Q: What does ML-r²SCAN+rVV10 with HSE06 band edges give for the CuCrO$_2$(1$\bar{1}$02) (R$\bar{3}$m)/Rh$_2$S$_3$(100) (Pbcn) heterojunction?
A: The VBM of CuCrO$_2$ relative to Rh$_2$S$_3$ is -0.7 eV.

Task: estimate the ML-r²SCAN+rVV10 with HSE06 band edges result for P42/nmc ZrO2(001) on R-3c LaAlO3(11-20).
Answer: VBM of ZrO$_2$ relative to LaAlO$_3$ -0.5 eV

Q: What does ML-r²SCAN+rVV10 with HSE06 band edges give for the BaS(100) (Fm$\bar{3}$m)/SnO$_2$(100) (P4$_2$/mnm) heterojunction, lattice match 2?
A: The VBM of BaS relative to SnO$_2$ is 2.5 eV.

Task: estimate the ML-r²SCAN+rVV10 with HSE06 band edges result for the InSe(0001) (P6$_3$/mmc)/MgF$_2$(101) (P4$_2$/mnm) heterojunction, lattice match 2.
Answer: VBM of InSe relative to MgF$_2$ 4.8 eV

Q: What does ML-r²SCAN+rVV10 with HSE06 band edges give for the Sc$_2$Te$_3$(001) (Fddd)/GeO$_2$(10$\bar{1}$0) (P3$_1$21) heterojunction?
A: The VBM of Sc$_2$Te$_3$ relative to GeO$_2$ is 4.2 eV.

Task: estimate the ML-r²SCAN+rVV10 with HSE06 band edges result for F-43m YNiSb(100) on Fm-3m CdF2(111).
Answer: VBM of YNiSb relative to CdF$_2$ 5.2 eV

Q: What does ML-r²SCAN+rVV10 with HSE06 band edges give for I4/mcm SrS2(001) on Fm-3m RbI(100)?
A: The VBM of SrS$_2$ relative to RbI is 0.1 eV.

Q: What does ML-r²SCAN+rVV10 with HSE06 band edges give for the Y$_2$O$_3$(110) (Ia$\bar{3}$)/RbLaO$_2$(10$\bar{1}$4) (R$\bar{3}$m) heterojunction?
A: The VBM of Y$_2$O$_3$ relative to RbLaO$_2$ is -0.5 eV.

Task: estimate the ML-r²SCAN+rVV10 with HSE06 band edges result for the Na$_2$S(110) (Fm$\bar{3}$m)/K$_2$S$_3$(100) (Cmc2$_1$) heterojunction.
Answer: VBM of Na$_2$S relative to K$_2$S$_3$ -0.6 eV

Q: What does ML-r²SCAN+rVV10 with HSE06 band edges give for Cm B4C(010) on R-3m Bi2Te2S(0001)?
A: The VBM of B$_4$C relative to Bi$_2$Te$_2$S is -0.7 eV.

Task: estimate the ML-r²SCAN+rVV10 with HSE06 band edges result for the Mg$_2$Ge(110) (Fm$\bar{3}$m)/CaTe(100) (Fm$\bar{3}$m) heterojunction.
Answer: VBM of Mg$_2$Ge relative to CaTe 1.4 eV

Task: estimate the ML-r²SCAN+rVV10 with HSE06 band edges result for the ZrO$_2$(001) (P4$_2$/nmc)/LuTaO$_4$(010) (P2/c) heterojunction.
Answer: VBM of ZrO$_2$ relative to LuTaO$_4$ 0.0 eV

Q: What does ML-r²SCAN+rVV10 with HSE06 band edges give for the KH(110) (Fm$\bar{3}$m)/ZnGeP$_2$(110) (I$\bar{4}$2d) heterojunction?
A: The VBM of KH relative to ZnGeP$_2$ is -2.2 eV.

Task: estimate the ML-r²SCAN+rVV10 with HSE06 band edges result for the InN(0001)A (P6$_3$mc)/Sr$_2$SiO$_4$(101) (Pnma) heterojunction.
Answer: VBM of InN relative to Sr$_2$SiO$_4$ 1.9 eV

Q: What does ML-r²SCAN+rVV10 with HSE06 band edges give for P63/mmc BN(0001) on I-4 ZnGa2Te4(100)?
A: The VBM of BN relative to ZnGa$_2$Te$_4$ is -0.9 eV.

Task: estimate the ML-r²SCAN+rVV10 with HSE06 band edges result for P63mc CdSe(11-20) on R3m InSe(0001).
Answer: VBM of CdSe relative to InSe -0.3 eV